Surrogate-model predictions

formula  space group  system  functional  remark  result
α-Al2O3  -  complex of a single Al vacancy and the Fe interstitial at nearest-neighbour separation  estimated HSE06  shallow levels aren't counted  ε(-1/-2) referenced to the valence band edge 4.77 eV
monoclinic ZrO2  P21/c  Ba on Zr's site next to N on O's site  estimated HSE06  shallow levels aren't counted  E(0/-1) − E_VBM 2.24 eV
α-quartz SiO2  P3221  Zn atom occupying a Si site next to a Na interstitial  ML-predicted HSE06  shallow levels aren't counted  transition level for 0/-1 relative to the VBM 1.74 eV
4H-SiC  P63mc  F_C-F_C complex  estimated HSE06  shallow levels aren't counted  position of the +4/+2 level above the VBM 0.7 eV
C  Fd-3m  nearest-neighbour configuration of interstitial N and a single Sn atom replacing C  estimated HSE06  shallow levels aren't counted  E(+1/0) − E_VBM 1.98 eV
silicon  -  1NN complex of a vacancy left by a missing Si atom with the Fe interstitial  ML-HSE06  shallow levels aren't counted  0/-1 ionization level above the VBM 0.81 eV
monoclinic HfO2  -  Cu_Hf-C_i complex  ML-HSE06  shallow levels aren't counted  -1/-2 level relative to the VBM 3.77 eV
zinc-blende GaP  F-43m  O substituting for P with an interstitial P atom as its nearest neighbour  surrogate HSE06  shallow levels aren't counted  thermodynamic 0/-1 level above the valence band 1.91 eV
wurtzite GaN  P63mc  iodine at a nitrogen site beside a C_Ga substitution  ML-HSE06  shallow levels aren't counted  ε(+3/+1) referenced to the valence band edge 2.13 eV
β-Ga2O3  -  Na interstitial beside substitutional C on the O sublattice  ML-HSE06  shallow levels aren't counted  ε(+1/-1) above the valence band maximum 3.32 eV
Hf0.5Zr0.5O2 in hafnia's polar orthorhombic form, with Hf and Zr in alternate (001) planes  -  nearest-neighbour configuration of Si on the Hf sublattice and the Li_Hf substitutional defect  ML-predicted HSE06  shallow levels aren't counted  0/-1 charge-state transition energy above the VBM 1.17 eV
zircon, ZrSiO4  -  single B atom replacing Si in the first coordination shell of a vacant Si site  ML-estimated HSE06  shallow levels aren't counted  energy of the +1/0 transition above the valence band top 0.71 eV